Machine-learning estimates, not calculations

Q: What does surrogate r2SCAN give for mobile interstitial S carrying total charge 0 in Y3Al5O12 (garnet)?
A: The energy barrier for diffusion (excluding formation) is 0.85 eV.

Task: estimate the surrogate HSE06 result for a nearest-neighbor pair of a C_i interstitial and a Mo atom occupying a Ga site in β-Ga2O3.
Answer: binding energy (positive if they attract) (Mo_Ga(+2) + C_i(+2) → Mo_Ga–C_i(+4)) -1.47 eV